Machine-learning estimates, not calculations

surrogate r²SCAN+rVV10 run on hexagonal TaGe2(10-11) deposited on hexagonal Os(0001) finished: work of separation = 3.9 J/m²
surrogate r²SCAN+rVV10 run on cubic RuAl(111) deposited on hexagonal NbGe2(10-11) finished: work of separation = 4.7 J/m²
surrogate r²SCAN+rVV10 run on orthorhombic perovskite-structured NaTaO3(120) covered by Sc(0001) (remark: this method failed a lab check: a work of adhesion's change between two substrates) finished: work of separation = 2.4 J/m²
surrogate r²SCAN+rVV10 run on Pm-3n Mo3Si(110) on Fm-3m Co(110) finished: work of separation = 5 J/m²
surrogate r²SCAN+rVV10 run on hexagonal La(0001) deposited on tetragonal Cr5B3(112) finished: work of separation = 3.5 J/m²
surrogate r²SCAN+rVV10 run on tetragonal BaHCl(001) deposited on trigonal SnS2(0001) finished: work of separation = 0.3 J/m²
surrogate r²SCAN+rVV10 run on M′-fergusonite-structured YTaO4(010) covered by In(101) (remark: this method failed a lab check: a work of adhesion's change between two substrates) finished: work of separation = 0.4 J/m²
surrogate r²SCAN+rVV10 run on orthorhombic GdAlO3(001) deposited on cubic GaSb(110) finished: work of separation = 0.7 J/m²
surrogate r²SCAN+rVV10 run on trigonal Ta2C(01-11) deposited on cubic TiRu(110) finished: work of separation = 4.2 J/m²
surrogate r²SCAN+rVV10 run on cubic CaF2(111) deposited on orthorhombic K2PtS2(011) finished: work of separation = 0.4 J/m²
surrogate r²SCAN+rVV10 run on cubic CdTe(110) deposited on orthorhombic Ca3AsN(100) finished: work of separation = 1.2 J/m²
surrogate r²SCAN+rVV10 run on C2/c Lu2SiO5(10-1) on F-43m ScNiBi(110) finished: work of separation = 1 J/m²
surrogate r²SCAN+rVV10 run on cubic Mg3NF3(100) deposited on rhombohedral RbLuSe2(0001) finished: work of separation = 0.2 J/m²
surrogate r²SCAN+rVV10 run on cubic Au(111) deposited on rhombohedral Ga2O3(0001) (remark: this method failed a lab check: work of separation) finished: work of separation = 0.9 J/m²
surrogate r²SCAN+rVV10 run on orthorhombic TiP2S6(100) deposited on orthorhombic LaInO3(110) finished: work of separation = 0.8 J/m²
surrogate r²SCAN+rVV10 run on cubic Al(100) deposited on tetragonal MgSiAs2(110) (remark: this method failed a lab check: work of separation) finished: work of separation = 1.1 J/m²